# Predictions of a model fitted to DFT for materials that may not exist

We ran ML-r2SCAN+rVV10 on the Fe (110)/1L α-In2Se3 (tetrahedral In down) junction and found that its unrelaxed work of adhesion is 3.77 J m⁻².

We ran ML-r2SCAN on a neutral oxygen vacancy (V_O) in Sr2Ni2O5 [Pbam] (O-rich) and found that its E_f is 0.85 eV.

We ran ML-r2SCAN on Nb3Ir5 [Cmmm] and found that its estimated VBM–CBM gap is 0.00 eV.

We ran ML-r2SCAN on Pd2Ta3Ge [P-4m2] and found that its shear modulus μ is 54 GPa.

When glassy Si8Sb19Se49S24 (at.%) is calculated with ML-r2SCAN+D3 (remark: a learned potential made the glass), the estimated Eg (without band tails) is 1.52 eV.

When Na7CuTa4Sb4O24 [P-4] is calculated with ML-HSE06, the estimated VBM–CBM gap is 1.89 eV.

We ran ML-HSE06 on interstitial scandium (Sc_i) in ScAl3O6 [P-1] (remark: further charges may be stable) and found that its (+1/0) charge transition level above the VBM is 5.86 eV.

When In0.5Ga0.5P/InAs on InP(001) is calculated with ML-HSE06 + SOC (remark: this method failed a lab check), the ΔEc (InAs relative to In0.5Ga0.5P) is -0.66 eV.

When Sn9Sb6OSe2 [P31m] is calculated with ML-r2SCAN, the shear modulus μ is 14.0 GPa.

We ran ML-r2SCAN+U on Ba5V5O14 [C2/m] and found that its effective hole mass is 3.9 m₀.

When Tl and Au on each other's sites in TcAu2Tl5 [P-1] (charge: 0) is calculated with ML-r2SCAN, the ΔE for site exchange of a nearby atom pair is 0.75 eV.

When glassy In8Ge18Te74 (at.%) is calculated with ML-r2SCAN+rVV10 (remark: a learned potential made the glass), the formation energy per atom is 0.00 eV atom⁻¹.

We ran ML-r2SCAN on BaRh2P2 [I4/mmm] and found that its free-carrier plasma frequency is 4.19 eV.

When barium diffusion via vacancies in Chinese blue (BaCuSi4O10) (ion charge: 2, path: the easiest) is calculated with ML-HSE06 on a learned potential's paths, the E_mig is 2.31 eV.

We ran ML-r2SCAN+U on Si and Sn on each other's sites in SnSiO(MoO4)2 [P4/ncc] (charge: 0) and found that its ΔE for site exchange of a nearby atom pair is 3.58 eV.

We ran ML-r2SCAN on NaCr2AgAs2O12 [P-31m] and found that its compression modulus is 81 GPa.

When ZrP2O7 [Pnnm] is calculated with ML-HSE06, the estimated VBM–CBM gap is 6.15 eV.

We ran ML-r2SCAN on a (001) slab of LiYbO2 [I4_1/amd] (from the bulk band edges) and found that its ionization energy is 3.98 eV.

We ran ML-r2SCAN on amorphous Fe78Si8B14 (remark: a learned potential made the glass; the modulus is about 15% above a fully relaxed glass's) and found that its Young's modulus is 165 GPa.

When the Ni (111)/1L SnO junction is calculated with ML-r2SCAN+rVV10, the unrelaxed work of adhesion is 1.76 J m⁻².

When Hf6CrSi2 [P-62m] is calculated with ML-r2SCAN, the shear modulus μ is 69 GPa.

We ran ML-r2SCAN on amorphous La54Si42Sc4 oxide (remark: a learned potential made the glass) and found that its formation energy per atom is -3.44 eV atom⁻¹.

When Cr2Ge [P31m] is calculated with ML-r2SCAN, the free-carrier plasma frequency is 1.89 eV.

We ran ML-HSE06 on RbAsS6 [Pmn2_1] and found that its estimated VBM–CBM gap is 2.91 eV.